According to ML-PBE0, a Te-for-Al substitution in AlN (space group P6_3mc) (remark: further charges may be stable) has a trap level E_t − E_v (−/0) of 4.10 eV.
At the ML-r²SCAN with HSE06's shift level, amorphous Si74Ni18B8 oxide (remark: a learned potential made the glass; this method failed a lab check) shows an estimated optical band gap E_g from the Tauc plot of 5.64 eV.
At the ML-HSE06 + SOC level, a ZnSe/In0.3125Ga0.6875As0.9375P0.0625 heterostructure, strained to InP (001) (remark: this method failed a lab check) shows a band offset VBM(ZnSe) − VBM(In0.3125Ga0.6875As0.9375P0.0625) of -0.78 eV.
At the ML-r²SCAN+rVV10 level, Nb2Zr (space group C2/m) shows a plasma energy of 4.69 eV.
At the ML-r2SCAN level, Mg2TaTiN6 (space group C2/m) shows a plasma energy of 2.90 eV.
According to ML-r²SCAN with HSE06's shift, amorphous Sn0.7In0.18Sc0.08Si0.04O1.87 (remark: a learned potential made the glass; this method failed a lab check) has an estimated optical band gap E_g from the Tauc plot of 2.48 eV.
According to ML-r²SCAN+rVV10 with HSE06 band edges, Nb on Hf's site in Ag4HfTe4 (space group I-42m) (in the growth that favours it most) (remark: further charges may be stable) has a midgap formation energy of 1.10 eV.
At the ML-HSE06 level, the Te interstitial in BiO4Sc (space group Cmmm) (remark: further charges may be stable) shows a trap level E_t − E_v (0/+) of 1.76 eV.
At the ML-r2SCAN level, WIr3 on F-terminated diamond(111) shows an energy per unit interface area of -2.31 J/m².
At the ML-r²SCAN+rVV10 level, 1L WSi2N4/TiSe2 shows an energy per unit area to separate the interface into unrelaxed slabs of 0.29 J/m².
At the ML model of the study of a defect (r²SCAN, against HSE06's band edges) level, a Cu-for-Sn substitution in O16Sn7Ti (space group Immm) (remark: further charges may be stable) shows a defect formation energy for a midgap Fermi level, minimized over the allowed atomic chemical potentials of 2.31 eV.
According to ML-r2SCAN, Cs/Cd site exchange in CdCsInTe3 (space group Cmcm) (charge: 0) has a formation energy of a pair of neighbouring anti-site defects of 2.33 eV.
At the ML-r²SCAN+rVV10 level, amorphous La42Ti29Sc29 oxide (remark: a learned potential made the glass) shows a density of 5.09 g cm⁻³.
According to ML-r²SCAN+rVV10, the (10-1) surface of Sr4Bi3Se (space group P2/c) has an E_surf of 0.52 J/m².
According to ML-r2SCAN, O9Rb4Re2 (space group P1) (temperature: 300) has a direction-averaged phonon thermal conductivity of the isotopically pure crystal at 300 K from the Boltzmann transport equation with r2SCAN of 0.44 W/mK.
According to ML-r2SCAN, amorphous Hf0.71Si0.29OxNy (N/(N+O) = 0.06) (remark: a learned potential made the glass) has a dielectric constant κ (static) of 13.9.